Neural-network predictions for real and hypothetical materials (not calculations):

Calculations on LiCrGe₂O₆ in C2/c with ML-r2SCAN+U yield an estimated band-gap energy of 3.09 eV.
Calculations on KGdCuO₃ in Immm with ML-r2SCAN+U yield an estimated band-gap energy of 1.53 eV.
Calculations on TiVNiAl in F4̄3m with ML-r²SCAN yield an estimated band-gap energy of 0.00 eV.
With ML-r²SCAN, we obtain for CuGeC in P3̄m1 an estimated band-gap energy of 0.00 eV.